Machine-learning estimates, not calculations

The C interstitial immediately neighbouring the P_Al substitutional defect in α-Al2O3 was studied in ML-HSE06, where its binding energy at E_F = the conduction band's bottom equals 0.11 eV. Within ML-HSE06, a complex of substitutional Zn on the Al site and Zr at a site normally held by Al at nearest-neighbour separation in wurtzite AlN (P63mc) (remark: shallow levels aren't counted) is found to have an energy of the 0/-1 transition above the valence band top of 5.08 eV. Fe on interstitial sites carrying total charge 0 in C (Fd-3m) (diamond-cubic) was studied in surrogate r2SCAN, where its kinetic barrier to long-range diffusion equals 1.43 eV. Within ML-HSE06, an interstitial Co atom immediately neighbouring O at a site normally held by C in 4H-SiC (remark: shallow levels aren't counted) is found to have a location of ε(0/-1) above the valence band edge of 3.1 eV. Within ML-predicted HSE06, a complex of C substituting for O and a Cr atom at an interstitial site in α-quartz SiO2 (P3221) is found to have a binding energy (positive if they attract) (between neutral defects) of 3.69 eV. Within ML-estimated HSE06, Se_O with a neighbouring V_O, q = 0 in GeO2 (P3121) (α-quartz) is found to have a migration barrier of 3.79 eV. Within estimated HSE06, Nb substituting for Si paired with substitutional C on the N site at nearest-neighbour distance in beta-Si3N4 (P63/m) is found to have a binding energy for all-neutral constituents of 2.36 eV. The Ti_W-H_i complex in 2H-WS2 was studied in ML-HSE06, where its neutral complex dissociation energy equals 1.79 eV. Within ML-estimated HSE06, a complex of a Cu_i interstitial and a Ni atom at an interstitial site in zinc-blende InP is found to have a binding energy (positive if they attract) (Cu_i(+1) + Ni_i(0) → Cu_i–Ni_i(+1)) of 0.2 eV. A germanium atom occupying an yttrium site next to tungsten on the yttrium site in bixbyite Y2O3 was studied in ML-estimated HSE06, where its binding energy (Fermi level at mid-gap) equals 0.24 eV. Ba on La's site next to F on O's site in hexagonal La2O3 was studied in ML-HSE06, where its binding energy in the neutral charge state equals 4.71 eV. Within surrogate HSE06, Lu at a site normally held by Hf in the first coordination shell of the F interstitial in polar orthorhombic HfO2 (Pca21) is found to have a binding energy for Lu_Hf(0) + F_i(+1) → Lu_Hf–F_i(+1) of 0.87 eV.